Machine-learning estimates, not calculations

[ML-estimated HSE06] monoclinic HfO2 (P21/c), Fe on Hf's site next to interstitial Be: pairing energy (positive if bound) for Fe_Hf[2−] + Be_i[2+] → (Fe_Hf–Be_i)[0] = 2.06 eV
[estimated HSE06] rutile tin dioxide, Mo–Sb defect pair (Mo_Sn–Sb_Sn) (remark: shallow levels aren't counted): E(3+/2+) - E_VBM = 1.67 eV
[ML-estimated HSE06] hexagonal gallium nitride, Mn–Y defect pair (Mn_Ga–Y_Ga) (remark: shallow levels aren't counted): E(2+/+) - E_VBM = 0.39 eV
[surrogate HSE06] anatase titanium dioxide (I41/amd, No. 141), Al–Lu defect pair (Al_Ti–Lu_Ti): pairing energy (positive if bound) for Al_Ti[−] + Lu_Ti[+] → (Al_Ti–Lu_Ti)[0] = 0.7 eV
[ML-HSE06] alpha-quartz silica, F–Li defect pair (F_i–Li_i) (remark: shallow levels aren't counted): E(+/0) - E_VBM = 0.77 eV
[surrogate HSE06] 3C-silicon carbide, N–Re defect pair (N_C–Re_Si): pairing energy (positive if bound) for N_C[+] + Re_Si[0] → (N_C–Re_Si)[+] = 0.51 eV
[ML-estimated HSE06] bixbyite indium oxide (Ia-3, No. 206), Sn–C defect pair (Sn_In–C_i): pairing energy (positive if bound) for Sn_In[+] + C_i[2+] → (Sn_In–C_i)[3+] = -0.4 eV
[estimated HSE06] α-beryllium oxide, I–Cu defect pair (I_O–Cu_i) (remark: shallow levels aren't counted): E_CBM - E(2−/3−) = 0.07 eV
[estimated HSE06] quartz-type germanium dioxide, Cl–N defect pair (Cl_i–N_i): pairing energy (positive if bound) for neutral pair from neutral constituents = 2.42 eV
[ML-HSE06] monoclinic zirconia (P21/c, No. 14), S–H defect pair (S_O–H_i) (remark: shallow levels aren't counted): E(+/−) - E_VBM = 4.01 eV
[ML-HSE06] α-tin monoxide, La–Li defect pair (La_Sn–Li_i): pairing energy (positive if bound) for La_Sn[−] + Li_i[+] → (La_Sn–Li_i)[0] = 0.44 eV
[ML-r2SCAN] InGaZnO4 (IGZO) (P2/m, No. 10), interstitial Te diffusion, ordered crystalline, +6 charge state: migration barrier = 2.53 eV